fwiw the ML-estimated ε_∞ of Ga0.47In0.53P is 9